These calculated values have been blurred a little, so none is exact.

Property: barrier height Φ$_{Bn}$; system: CaMg$_{2}$As$_{2}$(10$\bar{1}$1) [P$\bar{3}$m1] contacted by VB(111) [Cmcm] (remark: this method failed a lab check: a barrier's change between two metals on one substrate); approximate r2SCAN+rVV10 with HSE06 band edges value: 1.0 eV.
At the approximate r²SCAN level, the dopant–vacancy binding energy (positive for a bound pair) for vacancy-mediated Cr diffusion on the Ru sublattice in ruthenium metal is about -0.01 eV.
When B$_{\mathrm{i}}$ diffusion in ordered ferroelectric HZO (q = -1) is treated with approximate r²SCAN, the upper bound on the migration barrier in the (0 1 0) plane is about 1.88 eV.
Turning to an O$_{\mathrm{S}}$-Ta$_{\mathrm{W}}$ pair in tungstenite (tungsten disulphide) (P6$_{3}$/mmc), the approximate HSE06 E$_{b}$ (neutral pair from neutral constituents, > 0 is attractive) amounts to 0.12 eV.
Q: What is the approximate r²SCAN (-1/0) acceptor level above the valence band for Al on Si's site next to B on Si's site in 4H-SiC (P63mc)? A: about 0.32 eV.
Here the energy change on moving the impurity from the main interface site to the As site in the bulk of GaAs for Se incorporated on the As sublattice at the AlAs-on-GaAs(001) interface (at a coverage of 1.56 × 10¹⁴ atoms cm⁻²) is given by approximate r²SCAN as about 0.06 eV.
